Estimated by a model fitted to DFT

With surrogate r2SCAN+rVV10, we obtain for fcc aluminum (100) grown on hexagonal tungsten mononitride (10-12) a work of separation W_sep of 3.93 J/m2.
Calculations on tetragonal barium triselenide (101) grown on trigonal SrGeTeO6 (11-22) with surrogate r2SCAN+rVV10 yield a work of separation W_sep of 1.03 J/m2.
Calculations on P-3m1 TiSe2(0001) on Pm-3n Nb3Ge(111) with surrogate r2SCAN+rVV10 yield a work of separation W_sep of 2.33 J/m2.
Calculations on cubic HfRu (110) grown on cubic niobium-tin (110) with surrogate r2SCAN+rVV10 yield a work of separation W_sep of 4.05 J/m2.
Calculations on WC-type zirconium monotelluride (11-20) grown on cubic rhodium silicide (111) with surrogate r2SCAN+rVV10 yield a work of separation W_sep of 2.67 J/m2.
Calculations on hexagonal lanthanum (0001) grown on orthorhombic hafnium monosilicide (001) with surrogate r2SCAN+rVV10 yield a work of separation W_sep of 2.48 J/m2.
Calculations on rhombohedral RbTmO2 (0001) grown on rhombohedral Bi4Te3 (10-14) with surrogate r2SCAN+rVV10 yield a work of separation W_sep of 0.42 J/m2.
Calculations on tetragonal AlInAs2 (112) [zincblende (110)] grown on cubic barium stannate (110) with surrogate r2SCAN+rVV10 yield a work of separation W_sep of 1.63 J/m2.
Calculations on P63/mcm Y5Ge3(10-10) on Fd-3m PrMg2(110) with surrogate r2SCAN+rVV10 yield a work of separation W_sep of 2.18 J/m2.
Calculations on orthorhombic FeAl6 (001) grown on orthorhombic TcP3 (100) with surrogate r2SCAN+rVV10 (remark: this method failed a lab check: work of separation) yield a work of separation W_sep of 2.22 J/m2.
With surrogate r2SCAN+rVV10, we obtain for Cmcm ScGe(010) on Fd-3m CoCr2O4(110) (remark: this method failed a lab check: work of separation) a work of separation W_sep of 2.32 J/m2.
With surrogate r2SCAN+rVV10, we obtain for P21/m ZrTe3(001) on Fm-3m SrS(100) (remark: this method failed a lab check: work of separation) a work of separation W_sep of 0.34 J/m2.
With surrogate r2SCAN+rVV10, we obtain for R-3m Y2C(10-14) on Fm-3m NaCl(100) (remark: this method failed a lab check: work of separation) a work of separation W_sep of 0.29 J/m2.
With surrogate r2SCAN+rVV10, we obtain for cubic Mo3Ge (110) grown on hexagonal YCu5 (10-10) a work of separation W_sep of 3.68 J/m2.
Calculations on strontium (111) bonded to Ta-terminated tantalum nitride (0001) (tungsten carbide structure) with surrogate r2SCAN+rVV10 (remark: this method has passed no lab check, and failed one on pairs that react) yield a work of separation W_sep of 2.3 J/m2.
Calculations on Fm-3m HgPo(110) on P63/mcm Ti5Si3(10-10) with surrogate r2SCAN+rVV10 yield a work of separation W_sep of 2.57 J/m2.